Estimates, from a fitted model

For each compound: ML-estimated band gap [eV]; ML-estimated bulk modulus [GPa]
CeV0.98As0.02O4: 1.86 120
Ti0.94Ge0.06O2: 3.26 201
Te0.8S0.2: 0.67 19.8
Sc2Ti2Te2O5 (I4/mmm, tetragonal): 0.63 64
Cu0.978Y0.022O: 1.32 132
Mg1.6Ba0.4AgInS4: 2.56 52
MoS1.43Se0.57: 1.80 55
CsScSe2: 2.38 41.7
TlAl3Se4: 2.27 31.9
Lu0.8Pr0.2PO4: 8.15 149
Al3GaCuSe7: 2.32 50
Ba1.9Ca0.1YInTe5: 1.34 31.9
Al4SiW2C6: 1.24 219
AgFeSe1.88O0.12: 0.35 42.1
BaKGaSe3: 2.83 23.4
TmCuAs2S6: 1.52 37.5
Be3Bi2: 0.22 60
Co3Se0.2S3.8: 0.44 105
Ba2FeAs2O8: 2.79 68
Li2SiSeO6: 5.45 86
Y0.95Co0.05O0.7H1.6: 2.12 86
Mo3WS8: 1.98 55
GaTeCoO6: 2.54 201
Ba1.3Sr0.7ZnWO6: 3.60 133
CdAg2Te2S6 (R-3m, rhombohedral): 1.85 29.5
Cd2Ca2P2O: 1.66 68
Er(GaS2)3: 2.82 53
Rb3SbTe3: 1.67 11.6
EuErS3: 1.58 77
Rb2PbI4.12Br1.88: 1.70 11.6
EuV2CrO8: 2.26 90
NaGaZr2S6: 2.31 39.6